These calculated values have been blurred a little, so none is exact.

Modelling Pt₃Nb in contact with a-Al₂O₃ (remark: a learned potential made the glass) with approximate r2SCAN, one finds that the unrelaxed work of separation is about 1.6 J/m².
Approximate r2SCAN+rVV10 | the Mo(110)/1L MoSe₂ contact | unrelaxed work of separation | about 1.87 J/m²
Modelling PdRu in contact with a-HfSiO₄ (remark: a learned potential made the glass) with approximate r2SCAN, one finds that the unrelaxed work of separation is about 0.7 J/m².
Within approximate r2SCAN+rVV10, the unrelaxed work of separation for the In(001)/1L InSe contact comes to about 0.1 J/m².
The short answer is that the approximate r2SCAN unrelaxed work of separation for crystalline Tl in contact with a-Al₂O₃ (remark: a learned potential made the glass) is about 0.39 J/m².
In the case of the Pt(100)/1L antimonene contact, the unrelaxed work of separation from approximate r2SCAN+rVV10 is about 2.44 J/m².
According to approximate r2SCAN+rVV10, the unrelaxed work of separation for the Ru(101̄1)/1L GaTe contact equals about 1.72 J/m².
The table lists the approximate r2SCAN unrelaxed work of separation for crystalline Ta3HfN4 on amorphous Al2O3 with 2 O/nm² between them (remark: a learned potential made the glass) as about 1.5 J/m².
What does approximate r2SCAN give for the unrelaxed work of separation of crystalline Mo₃YN₄ in contact with a-ZrO₂ (remark: a learned potential made the glass)? about 2.6 J/m².
Here the unrelaxed work of separation for largely disordered Pd3La on amorphous ZrO2 with 2 O/nm² between them (remark: a learned potential made the glass) is given by approximate r2SCAN as 3.49 J/m².
The short answer is that the approximate r2SCAN+rVV10 unrelaxed work of separation for the NiSi₂(111)/1L WSi₂N₄ contact is 0.48 J/m².
Q: What is the approximate r2SCAN unrelaxed work of separation for Ni₃Ti in contact with a-Al₂O₃ (remark: a learned potential made the glass)? A: about 1.8 J/m².
Checked the approximate r2SCAN unrelaxed work of separation for crystalline Cr in contact with a-HfO₂, with 7 O/nm² at the interface (remark: a learned potential made the glass) and got 1.65 J/m².
Approximate r2SCAN predicts the unrelaxed work of separation for TiY in contact with a-Al₂O₃ (remark: a learned potential made the glass) to be 3.60 J/m².
The approximate r2SCAN result for the unrelaxed work of separation of Sn₃Pt in contact with a-ZrO₂ (remark: a learned potential made the glass) is about 0.46 J/m².
